Machine-learning estimates, not calculations

* ZnTe, Mg–vacancy pair moving on the Zn sublattice, 2- charge state: surrogate r2SCAN migration barrier 1.29 eV
* monoclinic ZrO2 [P21/c], interstitial Be next to interstitial H: ML-predicted HSE06 E_bind (Be(i)^{0} + H(i)^{-1} -> (Be(i)–H(i))^{-1}, positive = bound) 0.41 eV
* rhombohedral YOF [No. 166], diffusion of interstitial N, 3+ charge state: ML-r2SCAN migration barrier 1.17 eV
* Si, C(i)–Fe(i) complex: surrogate HSE06 (remark: shallow levels aren't counted) donor level (+1/0) below Ec 0.81 eV
* beta-Ga2O3, S(O)–Ni(i) complex: ML-estimated HSE06 (remark: shallow levels aren't counted) transition level (+4/+2) above Ev 1.04 eV
* Ge, Ga–vacancy pair moving on the Ge sublattice, neutral charge state: ML-HSE06 migration barrier 0.93 eV
* InGaZnO4 [No. 10], Al(Zn)–Zr(Ga) complex, an ordered alloy: surrogate HSE06 E_bind (neutral pair from neutral constituents, positive = bound) -0.23 eV
* β-Si3N4 [P63/m], Y on Si's site next to interstitial Li: ML-HSE06 (remark: shallow levels aren't counted) transition level (0/-2) above Ev 5.16 eV
* SiC [P63mc], Mo migration by the vacancy mechanism, 4H, on Si's site, paired with a vacancy of Si, charge +1: ML-estimated HSE06 migration barrier 5.59 eV
* InGaAs2 [P-4m2], Se migration by the interstitial mechanism, ordered zinc-blende, charge +2: estimated r2SCAN migration barrier 0.85 eV
* CaF2 [No. 225], Sb(Ca)–Sr(Ca) complex: ML-predicted HSE06 (remark: shallow levels aren't counted) triple acceptor level (-2/-3) above Ev 8.66 eV
* alpha-quartz SiO2 [P3221], S on O's site next to Zn on Si's site: ML-estimated HSE06 E_bind (S(O)^{0} + Zn(Si)^{-1} -> (S(O)–Zn(Si))^{-1}, positive = bound) 2.37 eV
* AlN, Ge(Al)–Ni(i) complex: surrogate HSE06 E_bind (Ge(Al)^{-1} + Ni(i)^{0} -> (Ge(Al)–Ni(i))^{-1}, positive = bound) 0.8 eV
* rutile SnO2 [P42/mnm], F on O's site next to S on O's site: estimated HSE06 (remark: shallow levels aren't counted) transition level (+5/+3) below Ec 2.29 eV
* cubic GaAs, Br on As's site next to Se on As's site: ML-HSE06 (remark: shallow levels aren't counted) transition level (+3/+1) above Ev 0.73 eV
* BAs [F-43m], Ni migration by the vacancy mechanism, zinc-blende, on B's site, paired with a vacancy of B, charge +2: ML-predicted r2SCAN migration barrier 3.71 eV
* orthorhombic Si2N2O [No. 36], diffusion of interstitial Ar, 2- charge state: surrogate r2SCAN migration barrier 1.08 eV
* C [No. 227], Sn(C)–K(i) complex: ML-predicted HSE06 E_bind (Sn(C)^{0} + K(i)^{+1} -> (Sn(C)–K(i))^{+1}, positive = bound) -0.07 eV
* 2H-MoS2 [No. 194], Ge(Mo)–Li(i) complex: ML-estimated HSE06 E_bind (neutral pair from neutral constituents, positive = bound) 1.71 eV
* zircon-type ZrSiO4, Li(Zr)–C(i) complex: estimated HSE06 (remark: shallow levels aren't counted) transition level (+3/+1) below Ec 5.33 eV
* AlAs, diffusion of interstitial Be, 2+ charge state: ML-estimated r2SCAN migration barrier 0.44 eV
* rutile GeO2 [No. 136], diffusion of interstitial P, 1- charge state: surrogate r2SCAN migration barrier 1.6 eV
* InP, N(i)–Ni(i) complex: ML-estimated HSE06 (remark: shallow levels aren't counted) donor level (+1/0) above Ev 0.63 eV
* θ-Al2O3 [No. 12], diffusion of interstitial Ru, 2+ charge state: ML-predicted HSE06 migration barrier 1.28 eV
* MgO, V(Mg)–V(Mg) complex: ML-predicted HSE06 E_bind (neutral pair from neutral constituents, positive = bound) 1.71 eV
* cubic Sc2O3 [Ia-3], interstitial Cu next to interstitial Li: estimated HSE06 E_bind (Cu(i)^{-1} + Li(i)^{+1} -> (Cu(i)–Li(i))^{0}, positive = bound) 0.75 eV
* HfSiO4 [I41/amd], La on Hf's site next to Sr on Si's site: ML-predicted HSE06 E_bind (La(Hf)^{-1} + Sr(Si)^{+1} -> (La(Hf)–Sr(Si))^{0}, positive = bound) 0.63 eV
* HfO2 [No. 29], N(O)–V(O) complex: ML-predicted HSE06 E_bind (N(O)^{-1} + V(O)^{+2} -> (N(O)–V(O))^{+1}, positive = bound) 0.77 eV
* GaN, La(Ga)–Na(i) complex: ML-estimated HSE06 E_bind (La(Ga)^{0} + Na(i)^{+1} -> (La(Ga)–Na(i))^{+1}, positive = bound) 0.18 eV
* bixbyite In2O3 [No. 206], diffusion of interstitial Ta, 3+ charge state: ML-predicted HSE06 migration barrier 1.71 eV
* sphalerite (ZnS), C(S)–Te(S) complex: estimated HSE06 E_bind (C(S)^{+2} + Te(S)^{0} -> (C(S)–Te(S))^{+2}, positive = bound) 0.81 eV
* ceria (CeO2) [Fm-3m], I on O's site next to Sb on Ce's site: ML-HSE06 (remark: shallow levels aren't counted) transition level (+4/+2) above Ev 0.56 eV